# Surrogate-model predictions for real and hypothetical materials (not calculations)

With ML-r²SCAN+SOC, we obtain for CsK3Zn2H8 (cesium potassium zinc hydride) (P1) a r2SCAN Eg w/ SOC of 4.28 eV.
With ML-HSE06+SOC, we obtain for the interface of Mg0.5Hg0.5Se with In0.25Al0.75As0.3125Sb0.6875, pseudomorphic on In0.125Ga0.875Sb(001) an estimated energy gap of Hg0.5Mg0.5Se of 1.22 eV.
With ML-r²SCAN shifted to the HSE06 gap, we obtain for Li2SiTeS2 (Cmc2_1) a 589 nm absorption coefficient due to k-conserving transitions of 0.0 per μm.
With ML-r²SCAN+rVV10, we obtain for intermetallic LaMg6Al4 (P-6m2) a tensile modulus of 73 GPa.